| formula | functional | remark | separation work [J m-2] |
|---|---|---|---|
| P21/c GeS2(001) on I41/amd YSi2(103), fit 2 | ML-r²SCAN+rVV10 | this method failed a lab check | 0.4 |
| body-centered cubic Na (110) grown on monoclinic Nb6C5 (110) | ML-r²SCAN+rVV10 | this method failed a lab check | 1.5 |